Surrogate-model predictions

Compound, Symmetry, Case, Functional, Remark, Result
cubic Sc2O3, Ia-3, Si on O's site next to interstitial Fe, ML-estimated HSE06, shallow levels aren't counted, charge-state transition level (+7/+6) under the CBM 3.94 eV
hexagonal GaN, -, Cl_N-Li_i associate, ML-predicted HSE06, -, E_b for (Cl_N-Li_i)^{+1} from Cl_N^{0} + Li_i^{+1} (positive = bound) 0.22 eV
baddeleyite-type HfO2, -, Mg_Hf-Na_i associate, estimated HSE06, shallow levels aren't counted, charge-state transition level (+1/-1) referenced to the VBM 0.99 eV
CdTe, F-43m, "N migration by the interstitial mechanism, zinc-blende, charge 0", estimated r2SCAN, -, migration barrier 0.83 eV
wurtzite BeO, -, La_Be-C_i associate, ML-predicted HSE06, -, E_b for (La_Be-C_i)^{-3} from La_Be^{-1} + C_i^{-2} (positive = bound) 1.57 eV
YF3, Pnma, "Lu migration by the interstitial mechanism, orthorhombic, charge +3", ML-estimated r2SCAN, -, migration barrier 2.01 eV
zinc-blende GaP, "F-43m, #216", Hf_Ga-Si_Ga associate, surrogate HSE06, shallow levels aren't counted, charge-state transition level (+1/0) referenced to the VBM 2.23 eV
CaF2, Fm-3m, "S migration by the vacancy mechanism, fluorite-type, on F's site, paired with a vacancy of F, charge -2", ML-r2SCAN, -, migration barrier 2.93 eV
c-In2O3, -, Ga_O-K_i associate, estimated HSE06, shallow levels aren't counted, charge-state transition level (+2/0) referenced to the VBM 1.84 eV
ordered In0.5Ga0.5As, "P-4m2, #115", "diffusion of interstitial Ti, ordered zinc-blende, net charge +4", surrogate HSE06, -, migration barrier 1.6 eV
wurtzite AlN, "P63mc, #186", C_Al-Y_Al associate, ML-predicted HSE06, shallow levels aren't counted, charge-state transition level (+1/0) under the CBM 1.8 eV
ordered Hf0.5Zr0.5O2, "Pc, #7", "Zn_Hf-V_Hf associate, atomically ordered alloy", surrogate HSE06, shallow levels aren't counted, charge-state transition level (-4/-6) referenced to the VBM 2.35 eV
α-Al2O3, R-3c, Hf on Al's site next to Li on Al's site, ML-estimated HSE06, shallow levels aren't counted, charge-state transition level (-1/-2) referenced to the VBM 7.73 eV
cubic Y2O3, -, F_O-Ti_Y associate, estimated HSE06, -, E_b for (F_O-Ti_Y)^{+1} from F_O^{+1} + Ti_Y^{0} (positive = bound) 0.31 eV
YOF, "R-3m, #166", "diffusion of interstitial Se, rhombohedral, doubly positive", ML-estimated r2SCAN, -, migration barrier 1.55 eV
ZrSiO4, "I41/amd, #141", "diffusion of interstitial Ge, zircon-type, doubly positive", ML-estimated r2SCAN, -, migration barrier 0.61 eV
zinc-blende SiGe, F-43m, "Lu on Si's site next to a vacancy of Si, an ordered alloy", ML-estimated HSE06, -, E_b for neutral defects (positive = bound) 1.08 eV
ZrO2, "P42/nmc, #137", "V_O-mediated As_O diffusion, tetragonal, triply positive", estimated HSE06, -, migration barrier 1.86 eV
c-BAs, -, Si_B-Cr_i associate, ML-HSE06, -, E_b for neutral defects (positive = bound) 0.19 eV
diamond cubic Si, -, Cu_i-Si_i associate, surrogate HSE06, -, "E_b for n-type limit, E_F = E_c (positive = bound) 1.59 eV"
beta-Ga2O3, "C2/m, #12", La_Ga-Mn_i associate, ML-HSE06, -, E_b for (La_Ga-Mn_i)^{+1} from La_Ga^{0} + Mn_i^{+1} (positive = bound) 0.1 eV
4H-SiC, "P63mc, #186", Cl_C-N_i associate, ML-HSE06, shallow levels aren't counted, charge-state transition level (-1/-2) referenced to the VBM 3.13 eV
BN, F-43m, Si on B's site next to Ta on B's site, ML-estimated HSE06, -, E_b for neutral defects (positive = bound) 1.72 eV
MgO, "Fm-3m, #225", Y_Mg-V_O associate, ML-estimated HSE06, shallow levels aren't counted, charge-state transition level (+3/+2) referenced to the VBM 1.91 eV